These calculated values have been blurred a little, so none is exact

zinc-blende AlAs, Fe in interstitial configuration [+1], unpaired electrons: 3
functional: approximate HSE06
migration barrier (in all three dimensions): 0.36 eV

Ir [Fm-3m], Ga(Ir) diffusing via V(Ir), fcc
functional: approximate r2SCAN
energy barrier for diffusion (excluding formation) (in all three dimensions): 2.19 eV

polar orthorhombic hafnium oxide, migration of the vanadium interstitial, q = +2, unpaired electrons: 3
functional: approximate r2SCAN
remark: r2SCAN's barrier changed by +0.32 eV from the smaller supercell to the larger, so it may not be converged in the cell's size
Em along [0 0 1]: 3.2 eV